Estimated by a model fitted to DFT

ML-estimated HSE06 predicts that a vacancy–F defect pair (Vac_C–Fᵢ) in 4H-carborundum has an E_b ((Vac_C–Fᵢ)⁰ formed from Vac_C⁺ + Fᵢ⁻, positive means attraction) of 2.56 eV.

ML-predicted HSE06 predicts that a Sn–H defect pair (Sn_Hf–Hᵢ) in baddeleyite-type hafnium dioxide has an E_b (Fermi energy at the conduction band edge, positive means attraction) of -0.14 eV.

ML-r²SCAN gives Zr-vacancy-assisted migration of Zr-site Re in zirconium oxide (ZrO₂) (P2₁/c) (monoclinic, q=-1) a migration barrier of 3.29 eV.